Estimates, from a fitted model

# ML-estimated thermal conductivity [W/mK]
NiZrTa2O8, 2.7
AgYS2, 1.2
Ba5Zr2Ir3S15, 1.3
PrCuBi2, 19
In1.03Co3Sn0.97S2, 2.7
VGeTe3, 1.5
Cs3RbCdBi2, 0.44
orthorhombic nitrogen trifluoride [Pnma], 1.9
SrNd4Dy2O10, 1.5
Cs6Sm2Sn3Hg3S15, 0.43
Cs2Nd2Mo12S21, 2.0
BiNbCo, 10
NbMnSb, 12
Al4Ge3Pd2Br12Cl16, 0.8
Sm3Al5O12, 8
Y2Zr2O7, 2.2
Ca0.62Sr0.38F2, 4.1
CsYMo2O8, 2.4
Cr0.01BeAl1.99O4, 31
SrSe2O3, 1.9
RhSO4Br, 3.6
Li3Cr2F9, 2.5
Cu3NbS3.1Ni0.9, 4.9
Ta2ZnS6, 3.5